1. Mg₂CdO₆ in #136: ML-r²SCAN+U, without spin-orbit coupling, over all directions effective mass of electrons 1.55 mₑ
2. RbGaAl₂Br₈ in #148: ML-r²SCAN+rVV10 effective mass of electrons 0.50 mₑ
3. AgGa(SeO₄)₂ in #12: ML-DFT-r2SCAN effective mass of electrons 0.43 mₑ
4. C₁₂Cu₈B₂Br₂O₂ in #14: ML-r²SCAN+rVV10 effective mass of electrons 1.31 mₑ
5. C₁₄H₁₅IN₂O₂Te in #2: ML-r²SCAN+rVV10 effective mass of electrons 5.0 mₑ
6. K₆CaBr₈ in #148: ML-r²SCAN+rVV10 effective mass of electrons 0.41 mₑ
7. Ra₁₂AcCO₆F₁₉ in #146: ML-DFT-r2SCAN effective mass of electrons 0.53 mₑ
8. MgTi(PO4)2 in C2/m: ML-DFT-r2SCAN effective mass of electrons 4.2 mₑ